formula & symmetry & case & functional & result \\
\hline
TaVO$_{5}$ & No. 57 & (010)-oriented surface & ML-r2SCAN+rVV10 & surface energy 0.82 J/m2 \\
Dy2Nb2Al4Cr2O17 & Cm & - & ML-r2SCAN+U & hole mass 8.9 m_e \\